Approximate values from a learned model for possibly hypothetical materials (not calculations).

| Formula | Method | Remark | Result |
|---|---|---|---|
| cubic ZnSe(111)A/cubic CsAu(110) | ML-r2SCAN+rVV10 with HSE06 band edges | - | valence band offset Ev(ZnSe) − Ev(CsAu) -0.6 eV |
| Cm B4C(010) on Fm-3m CsF(110) | ML-r2SCAN+rVV10 with HSE06 band edges | - | valence band offset Ev(B4C) − Ev(CsF) 3.6 eV |
| R-3m KErS2(0001) on R3m GeTe(11-20) | ML-r2SCAN+rVV10 with HSE06 band edges | 4f levels left out | valence band offset Ev(KErS2) − Ev(GeTe) 0.3 eV |
| cubic Ge(100)/cubic BaSnO3(110) | ML-r2SCAN+rVV10 with HSE06 band edges | - | valence band offset Ev(Ge) − Ev(BaSnO3) 3.2 eV |
| P63/mmc K3Sb(0001) on P63mc ZnS(10-10) [4H polytype] | ML-r2SCAN+rVV10 with HSE06 band edges | - | valence band offset Ev(K3Sb) − Ev(ZnS) 2.5 eV |
| tetragonal GeO2(100)/monoclinic AlNbO4(20-1) | ML-r2SCAN+rVV10 with HSE06 band edges | - | valence band offset Ev(GeO2) − Ev(AlNbO4) -2.6 eV |
| hexagonal CdS(11-20)/trigonal ZrSe2(0001) | ML-r2SCAN+rVV10 with HSE06 band edges | - | valence band offset Ev(CdS) − Ev(ZrSe2) -0.5 eV |
| trigonal BiPO4(0001)/rhombohedral RbHoO2(10-14) | ML-r2SCAN+rVV10 with HSE06 band edges | 4f levels left out | valence band offset Ev(BiPO4) − Ev(RbHoO2) -1.0 eV |
| P4/nmm Bi2OS2(001) on P4/nmm LaSF(001) | ML-r2SCAN+rVV10 with HSE06 band edges | - | valence band offset Ev(Bi2OS2) − Ev(LaSF) 1.1 eV |
| cubic BAs(110)/rhombohedral BaSnF6(11-20) | ML-r2SCAN+rVV10 with HSE06 band edges | - | valence band offset Ev(BAs) − Ev(BaSnF6) 6.3 eV |
| rhombohedral YI3(0001)/rhombohedral Ca2AsI(0001) | ML-r2SCAN+rVV10 with HSE06 band edges | - | valence band offset Ev(YI3) − Ev(Ca2AsI) -1.7 eV |
| tetragonal BaO2(001)/rhombohedral CaSnO3(10-14) | ML-r2SCAN+rVV10 with HSE06 band edges | - | valence band offset Ev(BaO2) − Ev(CaSnO3) 1.3 eV |
| tetragonal WO3(001)/monoclinic HfZrO4(10-2) [ferroelectric hafnia (210)] | ML-r2SCAN+rVV10 with HSE06 band edges | - | valence band offset Ev(WO3) − Ev(HfZrO4) -1.2 eV |
| cubic GaSb(110)/orthorhombic Sr2Si(100) | ML-r2SCAN+rVV10 with HSE06 band edges | - | valence band offset Ev(GaSb) − Ev(Sr2Si) 0.1 eV |
| rhombohedral BaSnF6(11-20)/orthorhombic Ta3N5(001) | ML-r2SCAN+rVV10 with HSE06 band edges | - | valence band offset Ev(BaSnF6) − Ev(Ta3N5) -5.7 eV |
| cubic HfO2(110)/HfO2(010) [Pbca] | ML-r2SCAN+rVV10 with HSE06 band edges | - | valence band offset Ev(film) − Ev(substrate) 0.4 eV |
| cubic YN(100)/tetragonal Bi2O2Se(103), fit 2 | ML-r2SCAN+rVV10 with HSE06 band edges | - | valence band offset Ev(YN) − Ev(Bi2O2Se) 0.6 eV |
| hexagonal CaIn2P2(0001)/monoclinic Cu2GeS3(010) | ML-r2SCAN+rVV10 with HSE06 band edges | - | valence band offset Ev(CaIn2P2) − Ev(Cu2GeS3) 0.5 eV |
| monoclinic As2S3(010)/cubic InSb(110) | ML-r2SCAN+rVV10 with HSE06 band edges | - | valence band offset Ev(As2S3) − Ev(InSb) -1.6 eV |
| cubic NaF(100)/hexagonal SrCuAs(10-10) | ML-r2SCAN+rVV10 with HSE06 band edges | - | valence band offset Ev(NaF) − Ev(SrCuAs) -6.3 eV |
| Pnnm FeSe2(101) on P2/c NiWO4(120) | ML-r2SCAN+rVV10 with HSE06 band edges | - | valence band offset Ev(FeSe2) − Ev(NiWO4) 2.1 eV |
| Fd-3m Ge(110) on I-42d CdGeAs2(101), fit 2 | ML-r2SCAN+rVV10 with HSE06 band edges | - | valence band offset Ev(Ge) − Ev(CdGeAs2) 0.3 eV |
| rhombohedral Sr3P2O8(01-15)/cubic Cu3NbSe4(110), fit 2 | ML-r2SCAN+rVV10 with HSE06 band edges | - | valence band offset Ev(Sr3P2O8) − Ev(Cu3NbSe4) -3.0 eV |
| cubic Mg2Sn(110)/hexagonal WSe2(0001) | ML-r2SCAN+rVV10 with HSE06 band edges | - | valence band offset Ev(Mg2Sn) − Ev(WSe2) 1.1 eV |
| cubic BaSe(100)/monoclinic CaAl4O7(110) | ML-r2SCAN+rVV10 with HSE06 band edges | - | valence band offset Ev(BaSe) − Ev(CaAl4O7) 2.0 eV |
| orthorhombic Cu2MgSiSe4(110)/cubic CsAu(110) | ML-r2SCAN+rVV10 with HSE06 band edges | - | valence band offset Ev(Cu2MgSiSe4) − Ev(CsAu) -0.7 eV |
| tetragonal ZrSiO4(110)/TeS2(101) [P41212] | ML-r2SCAN+rVV10 with HSE06 band edges | - | valence band offset Ev(ZrSiO4) − Ev(TeS2) -3.0 eV |
| tetragonal Ca2ZnN2(001)/orthorhombic SnS(100) | ML-r2SCAN+rVV10 with HSE06 band edges | - | valence band offset Ev(Ca2ZnN2) − Ev(SnS) 0.2 eV |
| trigonal GeO2(10-10)/tetragonal CaGeN2(100) | ML-r2SCAN+rVV10 with HSE06 band edges | - | valence band offset Ev(GeO2) − Ev(CaGeN2) -2.4 eV |
| orthorhombic Rb2P3(111)/tetragonal AgGaS2(101) | ML-r2SCAN+rVV10 with HSE06 band edges | - | valence band offset Ev(Rb2P3) − Ev(AgGaS2) 1.4 eV |
| rhombohedral Bi2Se3(0001)/rhombohedral ZnTiO3(0001), fit 3 | ML-r2SCAN+rVV10 with HSE06 band edges | - | valence band offset Ev(Bi2Se3) − Ev(ZnTiO3) 0.9 eV |
| HfO2(010) [Pbca]/tetragonal CuInSe2(101) | ML-r2SCAN+rVV10 with HSE06 band edges | - | valence band offset Ev(HfO2) − Ev(CuInSe2) -3.4 eV |